1. AgAsS2 [P21/c]: ML-r2SCAN, without spin-orbit coupling, over all directions electron effective mass m* 0.7 m0
2. R-3c InBO3(10-11) on I-42d CuGaSe2(101): ML-r2SCAN+rVV10 with HSE06 band edges barrier height for holes going from InBO3 to CuGaSe2 -3.0 eV
3. Lu2CO5 [Cmcm]: ML-PBE0 static relative permittivity 10
4. Cs4CoTiO6 [C2/m]: ML-r2SCAN+U static relative permittivity 11
5. BP(001) with a Pt3Ga overlayer: ML-r²SCAN interfacial energy γ 0.6 J/m2
6. amorphous magnesium tantalum oxide (Mg0.6Ta0.4O1.6): an ML model of a learned potential mass per unit volume 5.6 g/cm³
7. BeIn2SiS4 [P-1]: ML-r2SCAN+rVV10 electron effective mass m* 0.5 m0
8. strontium calcium magnesium arsenide SrCaMgAs2 [Cmc2_1]: ML-r2SCAN+rVV10 valence-band hole effective mass 0.6 m0